Machine-learning estimates, not calculations

{"compound": "P6422 TaSi2(0001) on Fm-3m Pb(100)", "method": "ML-estimated r2SCAN+rVV10", "separation work [J/m2]": 1.61}
{"compound": "orthorhombic Pt₂Ge₃(100) on orthorhombic dimolybdenum carbide (111)", "method": "ML-estimated r2SCAN+rVV10", "separation work [J/m2]": 3.67}
{"compound": "hexagonal carbon(0001) on hexagonal titanium(0001)", "method": "ML-estimated r2SCAN+rVV10", "separation work [J/m2]": 1.99}
{"compound": "tetragonal PdHg(111) on cubic TbHg(100)", "method": "ML-estimated r2SCAN+rVV10", "separation work [J/m2]": 3.19}
{"compound": "cubic LaCd(111) on B1 neodymium monosulfide (100)", "method": "ML-estimated r2SCAN+rVV10", "separation work [J/m2]": 1.12}
{"compound": "titanium(0001) deposited on W-terminated tungsten carbide-structured tungsten carbide (0001)", "method": "ML-estimated r2SCAN+rVV10", "remark": "this method has passed no lab check, and failed one on pairs that react", "ideal work of separation (W_sep) [J/m2]": 5.27}
{"compound": "P6222 NbGe2(10-10) on Immm Ti3B4(001)", "method": "ML-estimated r2SCAN+rVV10", "separation work [J/m2]": 3.18}
{"compound": "hexagonal LaZn₅(112̄1) on rhombohedral LiRhO₂(101̄4)", "method": "ML-estimated r2SCAN+rVV10", "remark": "this method failed a lab check: work of separation", "separation work [J/m2]": 2.34}